Learned estimates of DFT results

When CaRuIn4 (P-6, hexagonal) is calculated with ML-r²SCAN, the interband ε2 at 0.75 eV is 35.4.